- holmium nickel tin sulfide (Ho4Ni4Sn3S) (P-6m2): ML-r2SCAN (remark: 4f moments left out) magnetic moment 0.000 Bohr magnetons per atom